{"formula": "BF4Tl", "sg": "Pnma, orthorhombic", "case": "(011) surface, from the bulk band edges", "xc": "ML-DFT-HSE06", "ionization potential (IP) [eV]": 8.44}